Estimates, from a fitted model

ML-estimated coefficient of thermal conductivity [W/(m K)]:
Cd0.84Be0.16Te is 1.6
Cu0.88Ag0.06Li0.04InTe2 is 2.3
In4Ge3O12 is 5.7
Nb0.77Ti0.23Se2 is 2.3
Mg2SmTaO6 is 2.8
KAgTe is 1.0
Li2TeI6 (P2_1/c) is 0.56
K2Pd3S4 is 2.2
Ca(LiO)2 is 12
GaOsRh2 is 27
Sc4Re3Cl is 17
Ge3NiAs4 is 7.6
Ni0.8Cu0.2O is 12
LiGa2AgS4 is 1.9
ScMn3.2Al8Co0.8 is 14
Zn2.09Cd0.91P2 is 2.1